Properties predicted by machine learning for materials that may not exist (not calculations)

| Compound | Space group | System | Theory | Remark | Result |
|---|---|---|---|---|---|
| samarium/zinc sulfide (110) | - | - | ML-DFT-r2SCAN | - | interface energy -4.14 J/m² |
| CaW2O6 | C2/m, monoclinic | - | ML-DFT-r2SCAN | - | formation energy -2.51 eV/atom |
| Sr2Al2Se5 | C2/c, monoclinic | (11-1)-oriented surface | ML-RPBE | - | adsorption energy of H by RPBE 1.47 eV |
| ordered CuAl0.5Ga0.5 | F-43m, cubic | - | ML-DFT-r2SCAN | - | shear modulus 36.9 GPa |
| Al0.75Ga0.25P/In0.25Ga0.75As0.0625P0.9375 on Al0.75Ga0.25P(001) | - | - | ML-HSE06 + SOC | this method failed a lab check | hole barrier from the first layer into the second -0.62 eV |
| Sr3ZrO5 | C2/m, monoclinic | (110)-oriented surface, from the bulk band edges | ML-DFT-HSE06 | - | ionization energy 4.92 eV |
| NaMoN2 | P63/mmc | (10-10) surface | ML-RPBE | - | adsorption energy of S by RPBE -1.26 eV |
| lithium orthoarsenate | Pmn2_1, orthorhombic | substitutional carbon impurity at the oxygen site (CO) | an ML model of the study of a defect (r2SCAN+rVV10, against HSE06's band edges) | further charges may be stable | defect's formation energy in mid-gap, under the growth that favours it 5.46 eV |
| amorphous Se51S28As16Ge5 | - | - | an ML model of a learned potential | - | density 3.55 g/cm³ |
| Zr7TaPt8 | Pmma | - | ML-DFT-r2SCAN | - | plasma frequency 3.47 eV |
| Sc2Sb on AlGaN2(0001) | - | - | ML-DFT-r2SCAN | - | interface energy -0.68 J/m² |
| tribarium diarsenide | I-42d, tetragonal | - | ML-r2SCAN+rVV10 | - | mean electron effective mass 0.50 m_e |